Estimated by a model fitted to DFT

{"compound": "ZrPtGe(101) (Pnma) covered by CoAl(100) (Pm3̄m)", "method": "surrogate r²SCAN+rVV10", "interface separation energy [J/m^2]": 4.83}